Crystal & Space group & Case & Method & Remark & Result \\
\hline
BL InI & - & - & ML-r²SCAN+rVV10 & this method failed a lab check & separation energy per unit area 0.267 J/m^2 \\
amorphous Si43Y30La27 oxynitride with 29% N & - & - & an ML model of a learned potential & - & density 4.69 g/cm3 \\
Sc$_2$AlCrS$_6$ & #14 & - & ML-HSE & - & predicted energy band gap 2.15 eV \\
Cs4CdSbAs & C2/m & - & ML-r²SCAN, quasi-harmonic to first order & - & r2SCAN-calculated average linear thermal expansivity at room temperature 28.7 10⁻⁶/K \\
La$_2$NiPtO$_6$ & #12 & - & ML-HSE & - & high-frequency dielectric constant ε$_∞$ 5.33 \\
Fm-3m Co2MnSn(100) on R-3m RbSmS2(10-14) & - & - & ML-r²SCAN+rVV10 with HSE06 band edges & this method failed a lab check; 4f levels left out & n-SBH 0.60 eV \\
ScTiRh$_2$(1 0 0) surface & #123 & - & ML-RPBE & - & C adsorption energy (RPBE) 1.53 eV \\
CoCl$_2$(10-11) surface & #164 & from the bulk band edges & ML-HSE & - & IP 8.37 eV \\
La$_3$Al$_6$V$_6$B$_{34}$ & #166 & - & ML-r²SCAN & - & room-temperature resistivity 26.1 μΩ-cm \\
Na$_2$W$_2$O$_7$(0 0 1) surface & #64 & - & ML-r²SCAN & - & IP 7.39 eV \\
Zr$_{20}$Nb$_3$Al$_4$Ru$_{21}$ & #44 & - & ML-r²SCAN & - & plasma energy 2.96 eV \\
amorphous La$_{0.67}$Te$_{0.33}$O$_{1.665}$ & - & - & ML-r²SCAN+rVV10 & a learned potential made the glass & density 5.91 g/cm3 \\